## Sn$_{6}$MnNaO$_{16}$ in Pmmm, No. 47
ML-r2SCAN results
shear modulus: 91 GPa

## Li$_{2}$O$_{2}$ in Immm, No. 71
ML-r2SCAN results
shear modulus: 44.1 GPa

## Zr$_{2}$Th$_{2}$Hf$_{5}$Ba$_{2}$O$_{20}$ in P-1, No. 2
ML-r2SCAN results
shear modulus: 68 GPa

## CuV$_{2}$C in P6$_{3}$/mmc, No. 194
ML-r2SCAN results
shear modulus: 89 GPa